We used a machine-learned model to estimate what the named method would give for every value below; these are not calculations or measurements. Some random noise has been added.

In ML-predicted HSE06, the association energy (neutral pair from neutral constituents, energy cost of separating the pair) associated with a missing Hf atom next to an In substitutional on Hf in HfZrO<sub>4</sub> (Pc, No. 7, chemically ordered alloy) is 0.4 eV.
The association energy for neutral pair from neutral constituents (positive means attraction) obtained with ML-predicted HSE06 for Mg on the Ga site next to Na at an interstitial site in Ga1 P1 is 2.5 eV.
We consider a pair made of molybdenum in an interstitial position and chlorine at the nitrogen position (Mo_i–Cl_N) in aluminum nitride (AlN), for which the ML-predicted HSE06 binding energy of the complex for neutral defects (energy cost of separating the pair) is about 0.14 eV.
At the ML-predicted HSE06 level, the binding energy for neutral pair from neutral constituents (positive = bound) for Sc on Cd's site next to Y on Cd's site in zinc-blende CdTe (F-43m) is about 0.5 eV.
Question: For Re on Mo's site next to interstitial O in 2H-MoS2 (P63/mmc), what is the binding energy of the complex for neutral pair from neutral constituents (energy cost of separating the pair) in ML-predicted HSE06? Answer: about 0.3 eV.
